Estimated by a model fitted to DFT

ML-HSE06 hybrid DFT run on Hf1 O4 Zr1 (Pc), substitutional Li impurity at the Hf site adjacent to a substitutional Al impurity at the Hf site, modeled as an ordered alloy finished: pair binding energy (positive if bound) for neutral pair from neutral constituents = 1.44 eV
ML-estimated HSE06 hybrid DFT run on monoclinic HfO2, substitutional W impurity at the Hf site adjacent to a substitutional P impurity at the Hf site finished: pair binding energy (positive if bound) for (P_Hf–W_Hf)^••• from P_Hf^• + W_Hf^•• = 0.39 eV
surrogate HSE06 hybrid DFT run on α-GaN, Li interstitial adjacent to the C interstitial finished: pair binding energy (positive if bound) for (C_i–Li_i)^•• from C_i^• + Li_i^• = -0.1 eV
ML-estimated HSE06 hybrid DFT run on 4H-SiC (P6_3mc), Na interstitial adjacent to the F interstitial finished: pair binding energy (positive if bound) for (F_i–Na_i)^× from F_i′ + Na_i^• = 0.86 eV
ML-predicted HSE06 hybrid DFT run on monoclinic ZrO2 (P21/c), N on O's site next to interstitial Li finished: pair binding energy (positive if bound) for neutral pair from neutral constituents = 3.92 eV
ML-HSE06 hybrid DFT run on diamond cubic Si (Fd-3m), Cl interstitial adjacent to Bi at a substitutional site finished: pair binding energy (positive if bound) for (Bi_Si–Cl_i)^× from Bi_Si^× + Cl_i^× = 0.58 eV
ML-HSE06 hybrid DFT run on alpha-quartz SiO2 (P3221), interstitial K next to interstitial O finished: pair binding energy (positive if bound) for E_F = E_v + E_g/2 = 2.1 eV
ML-predicted HSE06 hybrid DFT run on α-Al2O3 (R-3c), substitutional Te impurity at the O site adjacent to a substitutional F impurity at the O site finished: pair binding energy (positive if bound) for neutral pair from neutral constituents = 0.89 eV
surrogate HSE06 hybrid DFT run on β-Ga2O3 (C2/m), substitutional Y impurity at the Ga site adjacent to a substitutional F impurity at the O site finished: pair binding energy (positive if bound) for (F_O–Y_Ga)^• from F_O^• + Y_Ga^× = 0.16 eV